ML estimates for possibly hypothetical materials.

| Formula | Symmetry | Method | Remark | Result |
|---|---|---|---|---|
| Sc5NbC4 | C2/m | ML-r2SCAN meta-GGA | - | free-carrier plasma frequency 1.97 eV |
| Nb3Pt(100) on CuAu(001) | - | ML-r2SCAN+rVV10 | this method failed a lab check | ideal work of separation (W_sep) 4.18 J/m2 |
| cesium sodium yttrium chloride (Cs2NaYCl6) | Fm-3m | ML-HSE06 hybrid DFT | - | predicted band gap Eg 6.56 eV |
| Cs2TeICl5 | I4mm | ML-r2SCAN+rVV10 | - | effective mass (holes) 1.44 m_0 |
| MnNb3(MoO4)6 | P1 | ML-HSE06 hybrid DFT | - | predicted band gap Eg 0.98 eV |
| LaSc0.5In0.5O3/BaZr0.5Sn0.5O3 heterostructure grown on SrTiO3(001) | - | an ML model of a dielectric-dependent hybrid + SOC | this method failed a lab check | conduction band offset ΔEc (positive if lower in the first layer) -0.32 eV |
| Nb2CS2/SnSe2 monolayer junction | - | ML-r2SCAN+rVV10 | - | unrelaxed W_sep 0.26 J/m2 |
| Ac5Nb2O12 | C2/m | ML-r2SCAN meta-GGA | - | predicted band gap Eg 0.83 eV |